Every entry in this file is a machine-learned estimate of what the listed functional would return, not a calculated or measured result. Some random noise has been added.

Question: For the In(101)/LaGaO3(120) (orthorhombic perovskite structure) junction incorporating 1.3e15 B atoms per square centimetre (remark: this method failed a lab check: a work of adhesion's change between two substrates), what is the film-substrate work of separation (including relaxation, with the impurity remaining on the surface where it is more stable) in surrogate r2SCAN+rVV10? Answer: 0.86 J/m2.
If surrogate r2SCAN+rVV10 is used for Ni(001) on HfO2(001) (baddeleyite structure) with Zr at 7.6 atoms per nm² where the two meet (remark: this method failed a lab check: a work of adhesion's change between two substrates), the resulting impurity-modified work of separation is 3.1 J/m2.
Within the surrogate r2SCAN+rVV10 approximation, the work of separation (relaxed separated slabs minus the joined interface, per unit area, with the impurity on its preferred side) for Pd(111) deposited over Cl at 0.33 monolayer coverage on α-cristobalite-type SiO2(101) (remark: this method failed a lab check: a work of adhesion's change between two substrates) takes the value 0.30 J/m2.
Entry for the Au(001)/TiSi(110) (FeB structure) junction incorporating Al at 6.3 atoms per nm² (remark: not checked against measurements): surrogate r2SCAN relaxed separation work = about 1.9 J/m².
The short answer is that the surrogate r2SCAN interfacial work of separation (both surfaces relaxed, impurity retained by the one that binds it more strongly) for wurtzite-type ZnO(10-10) covered first with Al at an areal density of 8.0 nm^-2 and then with W(110) (remark: not checked against measurements) is 1.9 J/m2.
Applied to an interface holding Mg at 0.83 monolayer coverage between Ti(0001) and CaF2(111) (fluorite structure) (remark: this method failed a lab check: a work of adhesion's change between two substrates), surrogate r2SCAN+rVV10 gives the impurity-modified work of separation as 0.73 J/m².
With surrogate r2SCAN+rVV10, the relaxed film-substrate work of separation for Pd(001) deposited over H at 1 monolayer coverage on polar orthorhombic hafnia-type HfO2(210) (remark: this method failed a lab check: a work of adhesion's change between two substrates) is about 1.1 J/m².
Based on surrogate r2SCAN, the relaxed work of adhesion for Mg(0001) in contact with B-ended aluminium diboride-type MgB2(0001) across an interface containing Mg at a coverage of 0.57 ML (remark: not checked against measurements) is estimated at about 1.8 J/m².
For a film of In(101) on polar orthorhombic hafnia-type HfO2(100) with O impurities at 5.3e14 cm⁻² at the interface (remark: not checked against measurements), the impurity-modified work of separation at the surrogate r2SCAN level of theory is about 1.6 J/m².
The surrogate r2SCAN functional places the work of separation for Pd(111)/PtCoO2(11-20) (delafossite structure) with 1.0e15 H atoms per square centimetre between film and substrate (remark: not checked against measurements) at 1.71 J/m2.
Density functional theory with surrogate r2SCAN puts the relaxed separation energy per unit area for an interface holding an amount of H equivalent to 0.88 ML between La(111) and Ti-ended TiB2(0001) (aluminium diboride structure) (remark: not checked against measurements) at about 1.7 J/m².
As for the In(101)/MnP-type NiSi(011) stack with 1.09 ML of Cr between the layers (remark: this method has passed no lab check, and failed one on pairs that react), the separation energy per unit area (after relaxation, impurity kept on the side that minimizes the energy) with surrogate r2SCAN+rVV10 comes out at 2.51 J/m².
Q: What is the surrogate r2SCAN+rVV10 work of separation (relaxed separated slabs minus the joined interface, per unit area, with the impurity on its preferred side) for the Pt(111)/tetragonal zirconia-type ZrO2(001) interface after the addition of 7.7 atoms/nm² of Zr (remark: this method failed a lab check: a work of adhesion's change between two substrates)? A: 2.26 J/m2.
